These calculated values have been blurred a little, so none is exact

## monoclinic hafnium dioxide (#14), (W(Hf)–Sc(Hf)) defect complex
approximate HSE results
binding energy (positive if they attract) (Sc_Hf(0) + W_Hf(+2) → Sc_Hf–W_Hf(+2)): 0.27 eV

## diamond cubic elemental silicon, (B(Si)–B(Si)) defect complex
approximate HSE results
binding energy (positive if they attract) (Fermi level at the valence band's top): -0.62 eV